Machine-learning estimates, not calculations

| formula | method | remark | work of separation [J/m²] |
|---|---|---|---|
| P63/mmc InGaO3(0001) on P42/mnm MgF2(101) | ML-predicted r²SCAN+rVV10 | - | 0.92 |
| WSi2(001) grown on SrSn(001) | ML-predicted r²SCAN+rVV10 | - | 1.59 |
| IrGe4(10-11) grown on ZrRu(110) | ML-predicted r²SCAN+rVV10 | - | 3.23 |
| Im-3m Nb(110) on Fdd2 PdF4(100) | ML-predicted r²SCAN+rVV10 | this method failed a lab check: work of separation | 7.1 |
| PbS(100) grown on CaMg2Bi2(0001) | ML-predicted r²SCAN+rVV10 | - | 0.82 |
| Fm-3m AgBr(100) on I4mm Pb2ZrTiO6(110) [perovskite (100)] | ML-predicted r²SCAN+rVV10 | - | 0.92 |
| ScGe2(010) grown on SrPd5(10-10) | ML-predicted r²SCAN+rVV10 | - | 3.54 |
| KErTe2(10-14) grown on Na3P(10-10) | ML-predicted r²SCAN+rVV10 | - | 0.52 |
| Fe3Al(100) grown on monoclinic MoO2(010) | ML-predicted r²SCAN+rVV10 | - | 2.98 |
| I4/mmm Pt2Si(101) on I-42d CdSnP2(110) | ML-predicted r²SCAN+rVV10 | this method failed a lab check: work of separation | 1.77 |
| Ru(0001) on CeO2(110) (fluorite structure) | ML-predicted r²SCAN+rVV10 | this method failed a lab check: a work of adhesion's change between two substrates | 1.86 |
| ZrGe(010) grown on Mg(0001) | ML-predicted r²SCAN+rVV10 | - | 1.69 |
| Nb2C(011) grown on rock-salt NbN(100) | ML-predicted r²SCAN+rVV10 | - | 2.28 |
| Pmmn Ag3Sn(100) on Cmcm Nb2B3(010) | ML-predicted r²SCAN+rVV10 | - | 2.79 |
| Pm-3m LiTl(100) on P63/mmc Ta3AlC2(0001) | ML-predicted r²SCAN+rVV10 | - | 2.41 |
| Sc2C(0001) grown on Ti3AlC(100) | ML-predicted r²SCAN+rVV10 | - | 3 |